A fitted model's guesses for possibly hypothetical materials (not first-principles results)

Compound	Theory	Remark	Unrelaxed interfacial separation energy per unit area [J m⁻²]
crystalline ZrN on an amorphous ZrO₂ substrate	ML-r2SCAN	a learned potential made the glass	2.6